Approximate values from a learned model for materials that may not exist (not calculations).

| Compound | Functional | Remark | Valence band discontinuity ΔE_v (positive if higher in the first layer) [eV] |
|---|---|---|---|
| junction between InₓGa₁₋ₓAs (x = 0.5) and InAs, pseudomorphic on GaAs(001) | ML-HSE06 with spin–orbit coupling | this method failed a lab check | -0.16 |